Estimates for ideal, clean interfaces

P63/mmc CuS(0001) on Fm-3m HfN(100)
functional: estimated r2SCAN+rVV10
work of separation W_sep: 2.5 J/m2

Fm-3m Pd(100) on I-42m Cu2CdSnS4(001)
functional: estimated r2SCAN+rVV10
remark: this method failed a lab check: work of separation
work of separation W_sep: 1.63 J/m2